Rough figures, taken from calculations and perturbed at random.

Our approximate r2SCAN meta-GGA estimate of the partition energy (inside Ge less inside Si) for Al substituting for Ge or Si at the Ge/Si(001) heterointerface (1.69×10¹⁴ cm⁻²) is about -0.68 eV.
The entry for B replacing Al, Ga or In at the interface of In$_{0.5}$Al$_{0.5}$As grown on (001) In$_{0.5}$Ga$_{0.5}$As (1.44×10¹⁴ cm⁻²) records the approximate r2SCAN meta-GGA partition energy (inside In0.5Al0.5As less inside In0.5Ga0.5As) as about -0.05 eV.
In this work, the partition energy (inside In0.5Al0.5As less inside InP) for a substitutional Sn impurity (Al or In site) at the In$_{0.5}$Al$_{0.5}$As/InP(001) interface (1.43×10¹⁴ cm⁻²) at the approximate r2SCAN meta-GGA level is -0.04 eV.
With approximate r2SCAN meta-GGA, the partition energy (inside Si0.5Ge0.5 less inside Si) for the Si$_{0.5}$Ge$_{0.5}$/Si(111) heterostructure with an interfacial Ge or Si atom replaced by P (1.95×10¹⁴ cm⁻²) (remark: the alloy is an ordered stand-in) is about 0.15 eV.
Using approximate HSE06 hybrid DFT, we find that the partition energy (inside Si less inside Si0.75Ge0.25) for the O interstitial at the interface between the Si layer and the underlying Si$_{0.75}$Ge$_{0.25}$(001) (1.66×10¹⁴ cm⁻²) (remark: the alloy is an ordered stand-in; a nearly equal site gives another shift) is about 0.1 eV.
For the partition energy (inside AlN less inside GaN) of S in place of N at the interface of AlN on GaN(0001) (2.85×10¹⁴ per cm²), approximate HSE06 hybrid DFT yields about 0.58 eV.
What does approximate HSE06 hybrid DFT give for the partition energy (inside Al0.25Ga0.75N less inside GaN) of a substitutional Sc impurity (Al or Ga site) at the Al$_{0.25}$Ga$_{0.75}$N/GaN(0001) interface (2.85×10¹⁴ cm⁻²)? 0.05 eV.
Entry for Al in place of Ga or In at the interface of In0.25Ga0.75N on GaN(0001) (2.85×10¹⁴ per cm²): approximate HSE06 hybrid DFT partition energy (inside In0.25Ga0.75N less inside GaN) = -0.1 eV.
Within approximate r2SCAN meta-GGA, the partition energy (inside Al0.25Ga0.75N less inside GaN) for Al$_{0.25}$Ga$_{0.75}$N on (0001) GaN with Bi substitution for N at the interface (2.85×10¹⁴ cm⁻²) comes to about 0.36 eV.
If approximate r2SCAN meta-GGA is used for In$_{0.25}$Ga$_{0.75}$As on (001) GaAs with P substitution for As at the interface (1.56×10¹⁴ cm⁻²), the resulting partition energy (inside In0.25Ga0.75As less inside GaAs) is 0.0 eV.
